Predictions of a model fitted to DFT (not simulated directly)

Calculations on N on O's site in BaAl2(P2O7)2 in P-1 (in the growth that favours it most) with ML-r2SCAN with HSE06 band edges (remark: further charges may be stable) yield a formation energy with Fermi level at valence band top (charge +1) of 1.80 eV.